Estimated by a model fitted to DFT

- W2B(211)/Ca3SnO(110): estimated r2SCAN+rVV10 (remark: this method failed a lab check: work of separation) work of separation 1.65 J/m²
- film of Pd(111) on Ti5Si3(10−10): estimated r2SCAN+rVV10 (remark: this method has passed no lab check, and failed one on pairs that react) work of separation 4.81 J/m²
- film of Tl(0001) on Sn-terminated Ti2SnC(0001): estimated r2SCAN+rVV10 (remark: this method has passed no lab check, and failed one on pairs that react) work of separation 1.18 J/m²
- Nb3Au(111)/GdVO4(100): estimated r2SCAN+rVV10 (remark: this method failed a lab check: work of separation) work of separation 2.26 J/m²
- TiSi(210)/ScNbO4(110): estimated r2SCAN+rVV10 (remark: this method failed a lab check: work of separation) work of separation 0.89 J/m²
- NiSi2(110)/Ni5Ge3(100): estimated r2SCAN+rVV10 work of separation 3.14 J/m²
- hexagonal NbN(10-10)/NaYS2(0001): estimated r2SCAN+rVV10 (remark: this method failed a lab check: work of separation) work of separation 0.45 J/m²
- La10Si8O3(10-10)/TaNi2(112): estimated r2SCAN+rVV10 work of separation 3.42 J/m²
- KNdTe2(10-14)/CdTe(110): estimated r2SCAN+rVV10 work of separation 0.41 J/m²
- Ag(110)/ZrTe2(0001): estimated r2SCAN+rVV10 work of separation 0.92 J/m²
- Cu3Al(001)/Ba2OTe(001): estimated r2SCAN+rVV10 (remark: this method failed a lab check: work of separation) work of separation 0.75 J/m²
- NaHoS2(0001)/cubic C(111): estimated r2SCAN+rVV10 work of separation 0.49 J/m²
- Zr(10-10)/ferroelectric orthorhombic ZrO2(110): estimated r2SCAN+rVV10 (remark: this method failed a lab check: work of separation) work of separation 3.2 J/m²
- RuS2(100)/BaTe3(001): estimated r2SCAN+rVV10 work of separation 1 J/m²
- AuSn4(010)/FePd(101): estimated r2SCAN+rVV10 work of separation 2.19 J/m²
- CoPt(001)/CuAu(101): estimated r2SCAN+rVV10 work of separation 3.28 J/m²
- SrRuO3(100)/CuInSe2(110): estimated r2SCAN+rVV10 (remark: this method failed a lab check: work of separation) work of separation 1.37 J/m²
- Pm-3m YB6(111) on Pmmn Ag3Sn(100): estimated r2SCAN+rVV10 work of separation 1.36 J/m²
- Na(110)/ErMg(110): estimated r2SCAN+rVV10 work of separation 0.88 J/m²
- P21/m In6S7(100) on P-4m2 AlGaAs2(100) [zincblende (110)]: estimated r2SCAN+rVV10 work of separation 1.08 J/m²
- I4/mcm Zr2Si(101) on Pm-3m HoHg(110): estimated r2SCAN+rVV10 work of separation 2.55 J/m²
- LuIr2(100)/CaSb2O6(10-12): estimated r2SCAN+rVV10 (remark: this method failed a lab check: work of separation) work of separation 3.18 J/m²
- NbAs(001)/LaPb3(100): estimated r2SCAN+rVV10 work of separation 2.86 J/m²
- LuMg(111)/BiOCl(001): estimated r2SCAN+rVV10 (remark: this method failed a lab check: work of separation) work of separation 0.93 J/m²